Approximate values from a learned model for known or invented materials (not simulated directly)

| compound | symmetry | functional | absorptive part of the interband relative permittivity at 5 eV |
|---|---|---|---|
| yttrium palladium germanide (Y2PdGe4) | #38 | ML-r2SCAN meta-GGA | 8.7 |
| chromium(II) telluride (CrTe) | #194 | ML-r2SCAN meta-GGA | 9.0 |
| calcium scandium silicide (CaSc2Si2) | #64 | ML-r2SCAN meta-GGA | 7.98 |
| YIr2Si2 | P4/nmm | ML-r2SCAN meta-GGA | 8.26 |